Machine-learning estimates, not calculations

{"compound": "MgO", "space_group": "Fm-3m", "system": "Li interstitial neighboring the vanadium interstitial", "method": "ML-HSE06 hybrid DFT", "remark": "shallow levels aren't counted", "transition level above valence band (+2/+1) [eV]": 5.06}
{"compound": "baddeleyite (ZrO2)", "system": "In–Si complex (InZr–SiZr)", "method": "surrogate HSE06 hybrid DFT", "remark": "shallow levels aren't counted", "transition level above valence band (+2/+1) [eV]": 0.3}
{"compound": "wurtzite AlN", "space_group": "P63mc", "system": "vacancy–Na complex (Va_Al–Na_i)", "method": "surrogate HSE06 hybrid DFT", "remark": "shallow levels aren't counted", "transition level above valence band (0/-1) [eV]": 1.68}
{"compound": "wurtzite GaN", "space_group": "P63mc", "system": "interstitial F next to interstitial O", "method": "estimated HSE06 hybrid DFT", "remark": "shallow levels aren't counted", "transition level above valence band (+1/0) [eV]": 0.78}